# Predictions of a model fitted to DFT (not simulated directly)

* MgS/In0.4375Al0.5625As0.375P0.625 on a (001) GaAs substrate: ML-HSE06+SOC (remark: this method failed a lab check) electron barrier from the first layer into the second -0.3 eV
* iron palladium (P4/mmm), point defect v_Pd⁰, Pd-rich conditions: ML-r2SCAN formation energy 1.9 eV
* Ru2SeS3 (P21): ML-r2SCAN electronic permittivity by r2SCAN 15
* Cmc21 Si2N2O(110) on R-3 CaPdF6(10-11), fit 2: ML-r2SCAN+rVV10 with HSE06 band edges valence offset (film less substrate) 2.3 eV
* Ca2As (I4/mmm), (101) surface: ML-r2SCAN+rVV10 work function 2.5 eV
* BaTiO3/PbSn0.75Ti0.25O3 on PbHf0.25Ti0.75O3(001): an ML model of a dielectric-dependent hybrid+SOC (remark: this method failed a lab check) hole barrier from the first layer into the second -0.4 eV
* Ca4As2O (I4/mmm): ML-r2SCAN bulk modulus 62 GPa
* (010) NbSc4N5 surface (Immm): ML-RPBE adsorption energy of H by RPBE 0.2 eV
* In0.5625Ga0.4375As0.125P0.875/GaAs on InP(001): ML-HSE06+SOC (remark: this method failed a lab check) electron barrier from the first layer into the second -0.2 eV
* amorphous As48Ge7Se34S11: ML-r2SCAN+D3 (remark: a learned potential made the glass) formation energy 0.0 eV/atom
* Ge4Se3O (P-1), neutral Se vacancy, Se-rich: ML-r2SCAN+rVV10 formation energy 2.4 eV
* Si2CO2 (P21): ML-r2SCAN+rVV10 hole mass 2.9 m_e
* amorphous W78Li22 oxide: ML-r2SCAN+rVV10 (remark: a learned potential made the glass) formation energy -2.3 eV/atom
* Pd(SeO3)2 (Pbca): ML-r2SCAN+rVV10 estimated band gap 1.3 eV
* Sn3Ag5Cu4Zn2Ti10 (Immm): ML-PBEsol resistivity at 300 K 94 μΩ cm
* β-YGaO3/β-Al1.25In0.25Ga0.5O3 on β-Ga2O3(001): an ML model of a dielectric-dependent hybrid+SOC (remark: this method failed a lab check) hole barrier from the first layer into the second 0.2 eV
* Pt2RuFe14Ga7Sc8 (P2/m): ML-r2SCAN bulk modulus 123 GPa
* SrCu2O2 (C2/c): ML-r2SCAN (remark: without LO-TO splitting) highest zone-center phonon 606 cm-1
* Bi2MgO4 (Pnma), Bi/Mg site exchange, charge: 0: ML-r2SCAN energy to exchange two nearby atoms 1.3 eV
* AlMnZr2 (P4/mmm): ML-r2SCAN estimated band gap 0.0 eV
* non-crystalline ZrSbTeSe (atomic ratio Zr:Sb:Te:Se = 21:13:36:30): ML-r2SCAN+rVV10 (remark: a learned potential made the glass) Young's modulus 27 GPa
* Be6Mn3Nb4 (R-3m): ML-r2SCAN plasma frequency 2.2 eV
* TiO2(110) (rutile structure)–Be(0001) interface: ML-r2SCAN+rVV10 with HSE06 band edges electron barrier 0.4 eV
* H4BN (Amm2): ML-HSE06 estimated band gap 6.4 eV